Estimates from a network trained on simulations for possibly hypothetical materials.

compound; symmetry; case; theory; remark; acceptor ionization energy (0/-) [eV]
Cd1 Cs1 Er1 Te3; Cmcm; nickel-on-cadmium substitution; ML-hybrid DFT (HSE06); "further charges may be stable; 4f levels left out"; 1.02
Mg2HgO3; R-3m; O vacancy; ML-r²SCAN with HSE06 band edges; further charges may be stable; 3.20
N5 Nb3; Cmcm; interstitial nitrogen; ML-r²SCAN with HSE06 band edges; further charges may be stable; 1.55
germanium disulfide; P21/c; arsenic-on-germanium substitution; ML-DD-RSH-CAM; further charges may be stable; 2.86
Ca2 Ge1 Mg2 Si1; P4mm; lithium-on-calcium substitution; ML-r²SCAN with HSE06 band edges; further charges may be stable; 0.00
NaAlSe2; Pna21; Na vacancy; ML-DD-RSH-CAM; further charges may be stable; 1.03
O4 S1 Si1; Pnma; aluminum-on-silicon substitution; ML-r²SCAN with HSE06 band edges; further charges may be stable; 2.02
Na9 S22 Si4 Ta3; P-43m; sulfur monovacancy; ML-hybrid DFT (HSE06); further charges may be stable; 2.74
B3 Ca4 Nd1 O10; Cm; beryllium-on-boron substitution; ML-r²SCAN with HSE06 band edges; "further charges may be stable; 4f levels left out"; 1.26
NiGeTeO6; P-31c; O vacancy; ML-r²SCAN with HSE06 band edges; further charges may be stable; 3.72
Cd1 Cu2 S2 Si1 Te2; Fmm2; tin-on-cadmium substitution; ML-DD-RSH-CAM; further charges may be stable; 1.24
wurtzite-derived cadmium germanium nitride; -; antisite cadmium on the germanium sublattice; ML-hybrid DFT (HSE06); further charges may be stable; 1.05
1:2 ordered perovskite barium magnesium tantalate; -; tungsten-on-tantalum substitution; ML-r²SCAN with HSE06 band edges; further charges may be stable; 4.21
Na2 Pu1 Sb1 Te4; P2/m; magnesium-on-antimony substitution; ML-hybrid DFT (HSE06); further charges may be stable; 0.09
Cd1 Hg1 Te2; P3m1; lithium-on-cadmium substitution; ML-hybrid DFT (HSE06); further charges may be stable; 0.04